- Y2BiO2(001) (I4/mmm) on a BaS(100) (Fm-3m) substrate: ML-r²SCAN+rVV10 (remark: this method failed a lab check) work of separation 0.9 J/m²
- rhombohedral Ni2Ba6SeO13 [R-3c]: ML-r2SCAN meta-GGA energy of formation -2.1 eV per atom